Machine-learning estimates, not calculations

Cr(110)/4H-structured SiC(10−10) interface by ML-estimated r2SCAN+rVV10 (remark: this method failed its lab check) → work of separation (WoS) 3.45 J/m^2
ZnGa2O4(110) [Fd-3m] covered by SrP(10-10) [P-62m] by ML-estimated r2SCAN+rVV10 → work of interfacial separation 1.93 J/m^2
NbSe2(0001) [P6_3/mmc] covered by SrPd2(111) [Fd-3m] by ML-estimated r2SCAN+rVV10 → work of interfacial separation 1.71 J/m^2
YGe(010) [Cmcm] covered by Nb3Au(110) [Pm-3n] by ML-estimated r2SCAN+rVV10 → work of interfacial separation 3.18 J/m^2
Ru(0001) on Mo2C(101) (ζ-Fe2N structure) by ML-estimated r2SCAN+rVV10 (remark: this method has passed no lab check, and failed one on pairs that react) → work of separation (WoS) 4.56 J/m^2
Na(110) [Im-3m] covered by NbN(10-11) [P-6m2] by ML-estimated r2SCAN+rVV10 → work of interfacial separation 1.13 J/m^2
Pa-3 CoS2(100) on I-4 Cu2ZnSnS4(100) by ML-estimated r2SCAN+rVV10 (remark: this method failed a lab check: work of separation) → work of interfacial separation 0.57 J/m^2
YGa2(10-11) [P6/mmm] covered by MoP(0001) [P-6m2] by ML-estimated r2SCAN+rVV10 → work of interfacial separation 3.61 J/m^2